Estimates for ideal, clean interfaces

| crystal | functional | remark | separation work [J m-2] |
|---|---|---|---|
| fcc Cu(111) on a monoclinic BiSe2(100) substrate | estimated r2SCAN+rVV10 | this method failed a lab check: work of separation | 1.67 |